Crystal, Symmetry, System, Functional, Remark, Trap level Et − Ev (1+/0) [eV]
orthorhombic ZrO2 (zirconia), Pbca, Te on the Zr site, ML-r2SCAN with HSE06 band edges, further charges may be stable, 2.24